Predictions of a model fitted to DFT for known or invented materials:

compound & space group & theory & c-axis electron effective mass [mₑ] \\
\hline
ScAlGeO & P63mc & ML-r2SCAN meta-GGA & 1.80 \\